Surrogate-model predictions

## SrPd₅ (10-10) deposited on Os (0001)
ML-estimated r2SCAN+rVV10 results
work of separation: 3.89 J/m²